Estimates for ideal, clean interfaces

Compound & Functional & Remark & Work of separation [J/m²] \\
\hline
hexagonal WC(10$\bar{1}$0) on a tetragonal PrOCl(001) substrate & ML-predicted r²SCAN+rVV10 & this method failed a lab check: work of separation & 0.4 \\
orthorhombic ZnSiN$_{2}$(010) on a rhombohedral TeO$_{3}$(01$\bar{1}$2) substrate & ML-predicted r²SCAN+rVV10 & - & 3.2 \\
TaN(10$\bar{1}$1) [P$\bar{6}$2m] on a tetragonal SrMoO$_{4}$(001) substrate & ML-predicted r²SCAN+rVV10 & this method failed a lab check: work of separation & 1.6 \\
monoclinic As$_{2}$Te$_{3}$(001) on an orthorhombic CaSO$_{4}$(100) substrate & ML-predicted r²SCAN+rVV10 & - & 0.2 \\
rhombohedral BaSiF$_{6}$(11$\bar{2}$0) on a hexagonal GaN(10$\bar{1}$0) substrate & ML-predicted r²SCAN+rVV10 & - & 0.5 \\
trigonal MgBe$_{2}$N$_{2}$(10$\bar{1}$1) on a trigonal CaCd$_{2}$As$_{2}$(10$\bar{1}$1) substrate & ML-predicted r²SCAN+rVV10 & - & 0.4 \\
hexagonal Be(0001) on a tetragonal FePt(101) substrate & ML-predicted r²SCAN+rVV10 & - & 4.2 \\
rhombohedral PdCoO$_{2}$(0001) on an orthorhombic PdSe$_{2}$(001) substrate & ML-predicted r²SCAN+rVV10 & this method failed a lab check: work of separation & 2.5 \\